Q: What does ML-r²SCAN give for the (001) surface of TbN2Sb2 (space group I4/mmm)?
A: The work function is 4.68 eV.

Task: estimate the ML-r²SCAN+rVV10 with HSE06 band edges result for the Ba2OTe(001)/TeO2(100) interface.
Answer: hole barrier from Ba2OTe into TeO2 1.74 eV

Q: What does ML-r²SCAN give for the (10-10) surface of Fe2Ru3Si (space group P-3m1)?
A: The work function is 4.55 eV.

Q: What does ML-r²SCAN give for a neutral Fe vacancy defect (VFe) in orthorhombic CaFe2O4 (space group Pnma, no. 62) (iron chemical potential at its upper limit)?
A: The E_form is 5.73 eV.